Approximate values: calculated results with some random noise added.

The hole injection barrier obtained with approximate r²SCAN with HSE06 band edges for indium arsenide (001) covered by Rh2Si (remark: this method failed a lab check: a barrier's change between two contacts on one III–V crystal; this method failed a lab check: a barrier's change between two nitrides or other such compounds on Si or Ge) is about 1.07 eV.
Density functional theory with approximate HSE06+SOC puts the conduction band offset ΔEc (positive if lower in the first layer) for the interface of aluminum phosphide with In0.8125Al0.1875As0.25P0.75, (001) orientation, at the in-plane lattice constant of GaAs at 0.4 eV.
The table lists the approximate HSE06 binding energy (neutral pair from neutral constituents, > 0 is attractive) for the V_Sb-Te_Sb associate in GaSb-I (remark: Te_Sb–v_Sb(0) can rearrange into a lower defect; the host may rearrange around Te_Sb–v_Sb(0); Te_Sb–v_Sb can rearrange into a lower defect; v_Sb can rearrange into a lower defect) as 1.14 eV.
We consider the Te_Si-C_Si associate in diamond cubic Si, for which the approximate HSE06 binding energy (neutral pair from neutral constituents, > 0 is attractive) is 1.0 eV.
The approximate HSE06 prediction for the binding energy (neutral pair from neutral constituents, > 0 is attractive) of the H_i-F_O associate in rhombohedral LaAlO3 is 2.69 eV.
The approximate r²SCAN with HSE06 band edges result for the hole injection barrier of 3C-SiC (001) covered by molybdenum sesquisulfide (remark: this method failed its lab check) is 2.31 eV.
For the F_O-Al_Ti associate in tetragonal SrTiO3 (I4/mcm, No. 140) (remark: sensitive to the host's soft mode; the perfect host can distort, which the reference lacks), approximate HSE06 gives the binding energy (Fermi energy at mid-gap, > 0 is attractive) as about -0.17 eV.
In the case of Sb_i migration in cubic AlAs (F-43m, No. 216, zinc-blende, singly positive), the ΔEm for 3D migration from approximate HSE06 is about 0.86 eV.
System: the V_In-V_As associate in CuAu-I ordered In0.5Ga0.5As (an ordered alloy); functional: approximate HSE06; (+/0) defect level above the top of the valence band: about 0.2 eV.
Approximate r²SCAN predicts the (0/2-) defect level above the top of the valence band for B on Si's site next to a vacancy of N in Si2N2O (Cmc21) (remark: B_Si–v_N can rearrange into a lower defect) to be about 4.28 eV.
